Estimates, from a fitted model

Columns: ML-estimated a-axis lattice constant [Å]; ML-estimated volume per atom [Å³]; ML-estimated heat of formation [eV per atom]; ML-estimated volume modulus [GPa]
Er2ZnS4 (erbium zinc sulfide) (Fd-3m, #227) = 10.88, 23.1, -1.94, 76
Zr2MnFeSb2 (I-42d) = 6.66, 19.09, -0.60, 114
Ag6SnCl8 (silver tin chloride) (Fm-3m, #225) = 10.20, 23.5, -0.73, 32.5
Pt-Cu compound PtCu2 (Fm-3m, #225) = 3.427, 12.94, -0.11, 186
CuAlN2 (copper aluminum nitride) (P63/mmc, #194) = 2.968, 10.06, -0.55, 173
Fe2Na2S3O12 (P213, #198) = 8.53, 12.08, -1.77, 54
Fe6CrO12 (iron chromium oxide) (R-3, #148) = 7.32, 10.99, -1.71, 159
Ca2NiZnO4 (calcium nickel zinc oxide) (Fm-3m, #225) = 4.096, 11.65, -2.40, 128
CrMn4GeB2 (I4/mcm) = 5.359, 10.53, -0.33, 161
Hf2Ru5Si2Se (P4/mbm) = 8.23, 14.99, -0.77, 221
Fe2SiC (P63/mmc, #194) = 3.223, 9.97, -0.19, 189
La0.87Pb0.13MnO3 (lanthanum lead manganese oxide) (R-3c, #167) = 5.768, 12.10, -2.85, 136
Eu3BMoO9 (P3) = 8.88, 12.45, -3.00, 117
NaO12Sn4V3 (R3c, #161) = 7.73, 11.97, -2.16, 136
NdGe2Pt2 (I4/mmm) = 4.314, 18.59, -0.94, 140
Mn3Cs2N12O18 (P6/mmm, #191) = 7.89, 13.77, -0.61, 28.1
CaMn1.75Cr0.25BiO6 (P4mm, #99) = 4.866, 12.10, -2.12, 100
NaMnRe3O12 (P63/m) = 8.32, 15.06, -1.82, 42.0
TiZnGa2 (Pm-3m) = 3.711, 15.34, -0.41, 106
FeTbSbO (P4/nmm, #129) = 4.018, 18.07, -1.78, 84
Tb2BiN (terbium bismuth nitride) (P4/nmm, #129) = 4.388, 23.3, -1.41, 81
CsCdP (cesium cadmium phosphide) (P4/nmm, #129) = 4.475, 29.6, -0.47, 25.0
Zr-Fe-Ni-Bi compound ZrFeNiBi (Fm-3m, #225) = 6.94, 16.56, -0.30, 123
Ce-Zr-Cr-Mo compound Ce0.096Zr0.864Cr1.92Mo0.12 (Fd-3m, #227) = 8.87, 15.79, -0.02, 154